Estimated by a model fitted to DFT

P6/mmm FeSn(10-10) on F-43m CdTe(111)A; estimated r2SCAN+rVV10 (remark: this method failed a lab check: work of separation); W_sep: 0.77 J m⁻²
interface between Nb(110) and W2B(101) (CuAl2 type); estimated r2SCAN+rVV10 (remark: this method has passed no lab check, and failed one on pairs that react); W_sep: 5.41 J m⁻²
I4/mmm Ba4As2O(001) on Ia-3 Lu2O3(100); estimated r2SCAN+rVV10; W_sep: 1.53 J m⁻²
cubic CdS(100) covered by hexagonal NiSb(10-11); estimated r2SCAN+rVV10 (remark: this method failed a lab check: work of separation); W_sep: 1.43 J m⁻²
P63/mmc Ru(10-10) on I4/mcm Mo2B(211); estimated r2SCAN+rVV10; W_sep: 5.7 J m⁻²
trigonal GeO2(10-11) covered by cubic Mo3Ge(100); estimated r2SCAN+rVV10 (remark: this method failed a lab check: work of separation); W_sep: 2.67 J m⁻²
cubic LaSe(100) covered by cubic Ir(100); estimated r2SCAN+rVV10; W_sep: 3.05 J m⁻²
TaN(10-10) (P-6m2) covered by hexagonal WN(10-10); estimated r2SCAN+rVV10; W_sep: 3.25 J m⁻²